A fitted model's guesses for known or invented materials (not first-principles results):

* NaYSe2 (space group Pmmn), (001) surface: ML-RPBE RPBE-calculated nitrogen adsorption energy ΔE_N* 2.1 eV
* NbO5 (space group Cmcm, #63), (010)-oriented surface: ML-RPBE E_ads of CO (RPBE) -0.3 eV
* Ni2AlGe2 (space group P-3m1, #164), (0001)-oriented surface: ML-RPBE RPBE-calculated carbon adsorption energy ΔE_C* 3.6 eV
* CsAgTe2 (space group C2/m, #12), (20-1)-oriented surface: an ML model of the study of adsorption in HSE06 (starting from r2SCAN's structures) DFT-HSE06 adsorption energy of atomic sulfur 0.5 eV
* VCrAl (space group I4mm, #107), (001)-oriented surface: an ML model of the study of adsorption in HSE06+D4 (starting from r2SCAN's structures) E_ads of CO (HSE06+D4) -2.9 eV
* Rh (space group P6_3/mmc, #194), (0001)-oriented surface: ML-r²SCAN Ead of S using r²SCAN -2.4 eV
* Bi2ZnTiO6 (space group I-4), (211) surface: ML-RPBE RPBE-calculated hydrogen adsorption energy ΔE_H* 0.2 eV
* LuInF6 (space group R-3), (0001) surface: an ML model of the study of adsorption in HSE06+D4 (starting from r2SCAN's structures) E_ads of CO (HSE06+D4) -0.6 eV